Estimated by a model fitted to DFT

Q: What does surrogate HSE06 give for phosphorus in place of one oxygen atom next to tin on the germanium site in alpha-quartz GeO2 (P3121) (remark: shallow levels aren't counted)?
A: The +1/0 charge-state transition energy above the VBM is 2.77 eV.

Task: estimate the ML-predicted HSE06 result for a nearest-neighbor pair of a N atom at an interstitial site and La replacing a Hf atom in m-HfO2 (remark: shallow levels aren't counted).
Answer: E(0/-1) − E_VBM 2.84 eV